Neural-network predictions for real and hypothetical materials

Formula & Theory & Remark & Result \\
\hline
YAs(110) [F$\bar{4}$3m] with a bcc W(100) overlayer & ML-r2SCAN+rVV10 with HSE06 band edges & this method failed a lab check & n-type barrier height 0.62 eV \\
interface of Al$_x$Ga$_{1-x}$N (x = 0.9375) with In$_{0.125}$Al$_{0.25}$Ga$_{0.625}$N, coherently strained to (10$\bar{1}$0)-oriented In$_{0.25}$Ga$_{0.75}$N & ML-HSE06 + SOC & this method failed a lab check & conduction-band edge of In$_{0.125}$Al$_{0.25}$Ga$_{0.625}$N above that of Al$_{0.9375}$Ga$_{0.0625}$N -0.99 eV \\